Properties predicted by machine learning for possibly hypothetical materials

[ML-LDA] (10-10)-oriented trigonal Tb2Ti2O7 surface [P31c] (remark: 4f levels left out): ionization potential = 6.36 eV
[ML-r²SCAN+rVV10] SrB2Se2S2 [Cccm], (011) surface: ionization potential = 5.96 eV